Machine-learning estimates, not calculations

We ran ML-estimated HSE06 on a lanthanum-on-silicon substitution adjacent to a vacancy on the oxygen sublattice in hafnon (hafnium silicate) and found that its binding energy E_b for n-type limit, E_F = E_c (positive = bound) is -0.02 eV.